# Surrogate-model predictions for materials that may not exist

When RuP4 (P21/c) is calculated with ML-r2SCAN+rVV10, the enthalpy of formation is -0.48 eV/atom.
When Y2Ga7Au7 (I2_12_12_1) is calculated with ML-r2SCAN, the bulk resistivity at room temperature is 40.5 uOhm cm.